At the ML-r²SCAN level, PtIn2 on diamond(001) shows an interfacial energy per unit area (γ_int) of 4.8 J/m².
According to ML-r²SCAN, the (001) facet of orthorhombic Y-Rh-In-Sn compound Y3Rh3InSn2 (space group Amm2, no. 38) has an E_surf of 1.3 J/m².